formula, method, remark, conduction band offset (Si0.21875Ge0.78125 relative to Si) [eV]
"Si–Si0.21875Ge0.78125 heterointerface, coherently strained to (001)-oriented Ge", ML-HSE06 with spin–orbit coupling, this method failed a lab check, 0.73